Estimated by a model fitted to DFT

ML-hybrid DFT (HSE06) run on baddeleyite-type HfO2, C interstitial complexed with Ca incorporated on the Hf sublattice finished: binding energy (positive if they attract) (Ca_Hf(-2) + C_i(+4) → Ca_Hf–C_i(+2)) = 2.74 eV